Machine-learning estimates, not calculations

Calculations on Ti migration by the vacancy mechanism in ZnSe (space group F-43m) (zinc-blende, on Zn's site, paired with a vacancy of Zn, charge -2) with surrogate r2SCAN yield a migration energy of 1.55 eV. With ML-HSE06, we obtain for a complex of a Cr_i interstitial and an extra, interstitial Na atom in diamond cubic Si (space group Fd-3m) (remark: shallow levels aren't counted) a position of the +2/+1 level above the VBM of 0.66 eV. Calculations on Ca on Ga's site next to interstitial Ni in β-Ga2O3 with ML-HSE06 (remark: shallow levels aren't counted) yield a location of ε(0/-1) above the valence band edge of 3.62 eV. With surrogate HSE06, we obtain for F on N's site next to interstitial Ni in wurtzite GaN (space group P63mc) a binding energy (positive if they attract) (Fermi level at mid-gap) of 0.05 eV. With ML-estimated r2SCAN, we obtain for interstitial As diffusion in HfO2 (space group Pca21) (polar orthorhombic, charge 0) a hopping barrier for long-range diffusion of 1.13 eV. Calculations on Cl substituting for C with one Cl atom in place of a host C atom as its nearest neighbour in 4H-SiC with ML-predicted HSE06 yield a pair binding energy for a Fermi level at the conduction band's bottom of 0.63 eV. Calculations on the Ba_Al-Li_Al complex in α-Al2O3 with surrogate HSE06 (remark: shallow levels aren't counted) yield a transition level for -1/-2 relative to the VBM of 2.28 eV. Calculations on a nearest-neighbor pair of phosphorus on the zirconium site and a carbon atom occupying an oxygen site in baddeleyite (ZrO2) with estimated HSE06 yield a binding energy (positive if they attract) (C_O(-2) + P_Zr(-1) → C_O–P_Zr(-3)) of 0.73 eV.